{"compound": "orthorhombic BaBe₂Si₂O₇", "space_group": "No. 31", "system": "P_{Si} defect", "method": "ML-HSE06", "remark": "further charges may be stable", "acceptor ionization energy (0/-) [eV]": 5.92}
{"compound": "K(110) on KMgF3(110) (cubic perovskite structure)", "method": "ML-r2SCAN+rVV10 with HSE06 band edges", "n-type Schottky barrier [eV]": 1.70}
{"compound": "a-Ge₀.₂₉Te₀.₂₇Se₀.₄₄", "method": "an ML model of a learned potential", "density ρ [g cm⁻³]": 4.50}
{"compound": "cubic CaTl₃ (110) surface", "space_group": "No. 221", "method": "ML-r2SCAN", "WF [eV]": 3.61}
{"compound": "Sc3Au2In", "space_group": "P-3m1", "method": "ML-r2SCAN", "compression modulus [GPa]": 98}
{"compound": "orthorhombic NiAlS₂", "space_group": "No. 24", "system": "evaluated at temperature T = 300 K", "method": "ML-r2SCAN", "monoisotopic lattice thermal conductivity [W/mK]": 3.6}
{"compound": "monoclinic Ag₂In₂Se₃S", "space_group": "No. 5", "system": "V_{In} defect", "method": "ML-r2SCAN with HSE06 band edges", "remark": "further charges may be stable", "acceptor ionization energy (0/-) [eV]": 0.49}
{"compound": "amorphous Sb70La30 oxynitride with 9% N", "method": "an ML model of a learned potential", "density ρ [g cm⁻³]": 5.26}
{"compound": "monoclinic Cr₄O(AsO₄)₂", "space_group": "No. 14", "method": "ML-r2SCAN+U", "effective mass of holes [m_0]": 24.2}
{"compound": "Y3InO", "space_group": "Cc", "method": "ML-r2SCAN", "shear modulus of elasticity [GPa]": 37.7}
{"compound": "trigonal Ba₂CaH₆", "space_group": "No. 164", "method": "ML-r2SCAN+rVV10", "shear modulus of elasticity [GPa]": 27.0}
{"compound": "rhombohedral KErS₂", "space_group": "No. 166", "system": "Kᵢ defect", "method": "ML-r2SCAN with HSE06 band edges", "remark": "further charges may be stable; 4f levels left out", "(+/0) donor level above the valence band [eV]": 3.21}